# Machine-learning estimates for real and hypothetical materials (not first-principles results)

When rubidium hexachlorozirconate (Rb2ZrCl6) (space group Fm-3m) is calculated with ML-r2SCAN+rVV10, the effective mass of electrons is 2.41 m₀. When InCrO4Br (space group C2/m) is calculated with ML-r²SCAN, the effective mass of electrons is 3.7 m₀. We ran ML-r2SCAN+rVV10 on HgZn2Be2S5 (space group P2/c) and found that its effective mass of electrons is 0.33 m₀. When ordered Ca2Zr0.5Ti0.5O4 (space group C2/m) is calculated with ML-r²SCAN, the effective mass of electrons is 1.27 m₀. We ran ML-r2SCAN+rVV10 on ordered Cs1.5Rb2.5Au4Se7 (space group C2/c) and found that its effective mass of electrons is 1.34 m₀. When Rb2TiTc3Cl7F11 (space group C2/m) is calculated with ML-r2SCAN+rVV10, the effective mass of electrons is 27.4 m₀. When ordered Hf0.5Ti0.5MoO4 (space group Cmmm) is calculated with ML-r2SCAN+U, the effective mass of electrons is 1.76 m₀. When C2H3ClCu2N4S (space group C2/c) is calculated with ML-r2SCAN+rVV10, the effective mass of electrons is 5.1 m₀. We ran ML-r2SCAN+rVV10 on Ca2Ga6Te4S9 (space group P-4) and found that its effective mass of electrons is 1.18 m₀. We ran ML-r²SCAN on K2ZrO2S (space group Cmcm) and found that its effective mass of electrons is 0.87 m₀. We ran ML-r²SCAN on BiAs15 (space group P1) and found that its effective mass of electrons is 0.41 m₀. We ran ML-r2SCAN+U+rVV10 on Li2Ni(PO4)F (space group Pnma) and found that its effective mass of electrons is 25.4 m₀. We ran ML-r2SCAN+U on K2InClF6 (space group Fm-3m) and found that its effective mass of electrons is 1.02 m₀. We ran ML-r2SCAN+rVV10 on Pb10H19NO6 (space group P1) and found that its effective mass of electrons is 0.68 m₀. We ran ML-r2SCAN+U on Ca2RuVO6 (space group P-1) and found that its effective mass of electrons is 1.38 m₀. When KAgTeS3 (space group P-3m1) is calculated with ML-r2SCAN+rVV10, the effective mass of electrons is 0.49 m₀. We ran ML-r2SCAN+rVV10 on La3ScS6 (space group R-3) and found that its effective mass of electrons is 3.2 m₀. We ran ML-r2SCAN+rVV10 on GeTa2O7 (space group P2/c) and found that its effective mass of electrons is 1.07 m₀. When BeZnP2O7 (space group C2/m) is calculated with ML-r²SCAN, the effective mass of electrons is 0.51 m₀. When CsNpNbBr10 (space group P2_13) is calculated with ML-r2SCAN+rVV10, the effective mass of electrons is 13.3 m₀. We ran ML-r²SCAN on K4HfS4 (space group P-1) and found that its effective mass of electrons is 0.57 m₀. When Mn3SrAl10O18 (space group P1) is calculated with ML-r2SCAN, without spin-orbit coupling, over all directions, the effective mass of electrons is 0.60 m₀. We ran ML-r2SCAN+rVV10 on Cs2TiSe3 (space group C2/m) and found that its effective mass of electrons is 3.5 m₀. When HfTl2Br3ClF2 (space group C2/m) is calculated with ML-r2SCAN+rVV10, the effective mass of electrons is 1.12 m₀.